Properties predicted by machine learning

With ML-HSE06, we obtain for Hf2SnO6 (P42/mnm) a high-frequency dielectric constant ε∞ of 4.00.
Calculations on a-Si0.43Ge0.37Li0.2O1.7 with ML-r2SCAN+rVV10 (remark: a learned potential made the glass) yield a ΔE_form of -2.40 eV per atom.